ML-DFT (r2SCAN) predicts that the (112) surface of K8Li8Bi7ScCl40 [P-1] has an ionization energy of 7.05 eV.
ML-r²SCAN+rVV10 gives the (110) surface of CsScMo2O8 [C2/c] an ionization energy of 7.33 eV.